Estimates, from a fitted model

# ML-estimated highest phonon frequency [cm-1]; ML-estimated enthalpy of formation [eV/atom]; ML-estimated Debye temperature θ_D [K]; ML-estimated linear thermal expansion coefficient [ppm/°C]
FeInSe<sub>3</sub>: 260, -0.51, 190, 12.1
CuPSe3: 440, -0.20, 190, 13.5
LiK3(IrO3)2 (C2/m): 680, -1.44, 290, 20.3
TaPdO2: 700, -2.02, 330, 6.8
Zn<sub>0.7</sub>Ba<sub>2.3</sub>O<sub>4</sub>: 670, -2.41, 280, 16.8
LiAg3(IrS3)2: 400, -0.43, 190, 10.8
LiZn<sub>4</sub>As<sub>3</sub>: 300, -0.39, 300, 17.5
NaAg2Cl3: 180, -1.11, 180, 35.3
KHZrN2: 2400, -1.01, 370, 13.4
Pb<sub>0.4</sub>Sn<sub>0.4</sub>Al<sub>0.15</sub>Cd<sub>0.05</sub>Te: 120, -0.37, 170, 19.5
NaVOF4 (P21/c): 980, -2.82, 310, 26.0
SmFeS<sub>3</sub>: 360, -1.48, 310, 13.7
RbRhC<sub>2</sub>: 1900, 0.08, 220, 17.4
Ta<sub>2</sub>Br<sub>3</sub>O<sub>2</sub>: 700, -1.86, 190, 14.4
Li<sub>2</sub>Tl(WO<sub>4</sub>)<sub>2</sub> (P-1, No. 2): 960, -2.12, 260, 19.1
HfRuGe: 260, -0.84, 350, 8.5
Rb<sub>2</sub>LiAlH<sub>6</sub>: 1400, -0.34, 360, 23.7
RbSbO<sub>2</sub>: 640, -1.65, 200, 24.3
Sc<sub>2</sub>AgAs<sub>3</sub>P<sub>2</sub>O<sub>14</sub>: 1100, -2.29, 390, 7.6
BaHgF3: 370, -2.92, 200, 20.4
CsBrCl<sub>6</sub>: 420, -0.69, 130, 46.1
VAgSCl4 (P21/c): 500, -0.98, 170, 26.1
Dy0.9Er0.1H3O3: 3300, -2.11, 410, 14.6
Mg2As1.66P0.34O7: 1100, -2.29, 550, 7.0
Ni<sub>3</sub>MoO<sub>6</sub> (R3, No. 146): 790, -1.56, 480, 10.7
NiAgC<sub>2</sub>: 1300, 0.37, 350, 11.3
TbCuAsO (P4/nmm, No. 129): 430, -1.91, 280, 14.1
Ba2Ce3Cu4As3O18: 880, -2.28, 360, 9.1
Gd<sub>3</sub>Sn<sub>4</sub>Pd<sub>4</sub> (Immm, No. 71): 200, -0.92, 230, 14.0
Mg<sub>2</sub>InSbO<sub>6</sub>: 710, -2.35, 550, 8.2
La<sub>2</sub>CaZrO<sub>6</sub>: 680, -3.71, 450, 9.2
GaSbSe<sub>3</sub>: 280, -0.48, 180, 12.2